According to ML-DFT-r2SCAN, the (001) surface of Lu4Pd3AgAs4 [Pm] has a surface formation energy of 1.11 J/m^2.